ML estimates for possibly hypothetical materials (not calculations).

According to ML-r²SCAN, MgAlSi<sub>2</sub> (space group P4bm, no. 100) has an elastic stiffness C66 of 34 GPa.